Surrogate-model predictions

Crystal, Space group, System, Functional, Remark, Result
α-calcium difluoride, -, P–C defect pair (P_Ca–C_F), estimated HSE06, shallow levels aren't counted, (+6/+4) level relative to the valence band maximum 2.64 eV
wurtzite gallium mononitride, "P6₃mc, no. 186", Cu–Li defect pair (Cuᵢ–Li_Ga), ML-estimated HSE06, -, binding energy (positive means attraction) for Li_Ga⁻¹ + Cuᵢ⁺² -> (Li_Ga-Cuᵢ)⁺¹ 2.89 eV
indium gallium zinc oxide, "P2/m, no. 10", "N–Ag defect pair (N_O–Ag_In), an ordered alloy", estimated HSE06, -, binding energy (positive means attraction) for neutral defects 1.57 eV
beta-Ga2O3, C2/m, vacancy of O next to interstitial Cr, surrogate HSE06, -, binding energy (positive means attraction) for V_O⁺² + Crᵢ⁺² -> (V_O-Crᵢ)⁺⁴ -0.96 eV
2H-moly disulfide, "P6₃/mmc, no. 194", P–As defect pair (P_S–As_Mo), ML-HSE06, shallow levels aren't counted, (−1/−2) level relative to the valence band maximum 0.97 eV
monoclinic hafnium(IV) oxide, -, Cu–As defect pair (Cuᵢ–As_Hf), estimated HSE06, -, binding energy (positive means attraction) for neutral defects 3.02 eV
4H-carborundum, -, interstitial vanadium next to a C antisite on the Si site, estimated HSE06, -, binding energy (positive means attraction) for neutral defects 1.89 eV
wurtzite BeO, P63mc, Cl on O's site next to Sr on Be's site, ML-estimated HSE06, shallow levels aren't counted, (+2/+1) level relative to the valence band maximum 0.53 eV